# Machine-learning estimates for real and hypothetical materials

According to ML-DFT-r2SCAN, the (001) face of LaWBO6 (P2_1) has an E_vac − E_VBM of 8.78 eV.

At the ML-DFT-r2SCAN level, the (131) surface of Rb2ZnF4 (Cmmm) shows an E_vac − E_VBM of 6.23 eV.

At the ML-DFT-r2SCAN level, the (100) face of lithium indium niobium oxide (Li7InNb2O10) (P-1) shows an E_vac − E_VBM of 5.86 eV.

According to ML-r2SCAN+rVV10, the (10-1) face of hexaiodobenzene (C6I6) has an E_vac − E_VBM of 5.60 eV.

At the ML-DFT-r2SCAN level, the (110) surface of Mg27TeO26 (F-43m) shows an E_vac − E_VBM of 4.34 eV.

According to ML-DFT-r2SCAN, the (111) surface of Ag2InAlO4 (C2/m) has an E_vac − E_VBM of 5.30 eV.

At the ML-DFT-r2SCAN level, the (001) face of LiInSi2As4 (I-42m) shows an E_vac − E_VBM of 4.30 eV.

At the ML-DFT-r2SCAN level, the (20-1) surface of LaAg4Y3(SO4)8 (C2/m) shows an E_vac − E_VBM of 6.48 eV.

At the ML-r2SCAN+rVV10 level, the (20-1) face of Sc2Ge2O7 (C2/m) shows an E_vac − E_VBM of 7.66 eV.

At the ML-DFT-r2SCAN level, the (0001) face of KRhIO6 (P312) shows an E_vac − E_VBM of 4.11 eV.

At the ML-DFT-r2SCAN level, the (11-24) face of gallium nitride (GaN) (P6_3/mmc) shows an E_vac − E_VBM of 5.55 eV.

According to ML-r2SCAN+U, the (010) face of GdFeON (Pca2_1) has an E_vac − E_VBM of 3.39 eV.